Estimates, from a fitted model

For each compound: ML-estimated ΔH_f [eV/atom]; ML-estimated elastic modulus E [GPa]; ML-estimated melting temperature [K]
SeBr2 -0.21 15.1 384
Tl₃BiS₃ (space group P2₁2₁2₁, #19) -0.38 22.3 705
Cs₃N -0.11 10.2 571
KRb2TmCl6 -2.45 23.5 1078
RbPrF₄ -3.96 64 1272
NiC4O4F6 -1.55 29.0 497
SbVBi₄O₇ -1.41 82 1176
AgBi₂S₂I₂Br -0.42 30.6 799
BaCoIr2S6 -0.86 87 1479
P₃S₅ -0.28 25.2 587
K₂SBrO₇ -1.16 24.9 608
NbAl₀.₃Cu₁.₇ -0.12 197 1426
Mg₆Rh₇ -0.47 161 1626
La₂GaRh₉ (space group P6/mmm, #191) -0.45 170 1812
Ti₄Sn -0.30 128 1725
Gd2Ni2Te3Se2 -1.08 66 1477